Estimates, from a fitted model

# ML-estimated highest zone-centre phonon frequency [cm⁻¹]; ML-estimated bulk modulus [GPa]; ML-estimated Debye temperature [kelvins]
Cs2K2F6 (space group I4/m) | 349 23.2 188
Bi4TeS3I4 | 273 22.9 132
As1.79Sb0.21O3 | 848 22.6 257
YB3AlGa3O12 | 1276 182 632
CrCu0.05Ag0.95P2S6 | 643 29.1 239
ScI3 (space group R-3, no. 148) | 246 14.0 136
SrZrF6 | 608 40.7 298
Sm2SeCl4 | 271 48.7 231